Approximate values from a learned model for possibly hypothetical materials:

We ran ML-r²SCAN on cubic Sr2TiGa in Fm-3m and found that its shear modulus G is 20 GPa.

We ran ML-r2SCAN+rVV10 on a two-layer NaSe2I slab (remark: this method failed a lab check) and found that its work of separation W_sep is 0.26 J/m^2.

When the HgCdTe (56.25% Hg)/MgTe heterojunction, pseudomorphic on HgTe(001) is calculated with ML-HSE06 + spin-orbit coupling (remark: this method failed a lab check), the band offset VBM(Hg0.5625Cd0.4375Te) − VBM(MgTe) is 0.9 eV.

When rhombohedral Tm8P3Au4S in R-3m is calculated with ML-r²SCAN, the plasma frequency is 2.7 eV.

When cubic Ga2RhMn(111) surface in Fm-3m is calculated with ML-PBEsol, the surface energy σ is 1.6 J/m^2.

When LaMg3InAs4 in P-42m is calculated with ML-r²SCAN, the r2SCAN-calculated ε_inf is 10.

When amorphous Ta65Nb20Sr15 oxide is calculated with ML-r2SCAN+rVV10 (remark: a learned potential made the glass), the gravimetric density is 6.6 g/cm3.

We ran ML-r2SCAN+rVV10 on a-Si20.5Al8.3Zr5.9O65.3 (remark: a learned potential made the glass) and found that its ΔE_f is -3.1 eV atom⁻¹.